Machine-learning estimates, not calculations

estimated HSE06 gives K in place of one Ga atom beside substitutional Fe on the Ga sublattice in β-Ga2O3 an energy lowering upon pairing, Fe_Ga(+1) + K_Ga(+1) → Fe_Ga–K_Ga(+2) of 0.33 eV.